Values estimated by a neural network for known or invented materials.

monolayer ZrS3/Sn (101) by ML-r2SCAN+rVV10 → work per unit area to rigidly separate the interface 0.34 J/m^2
In0.375Al0.1875Ga0.4375As/InAs on InP(001) by ML-HSE06 with spin–orbit coupling (remark: this method failed a lab check) → conduction-band offset (InAs minus In0.375Al0.1875Ga0.4375As) -0.41 eV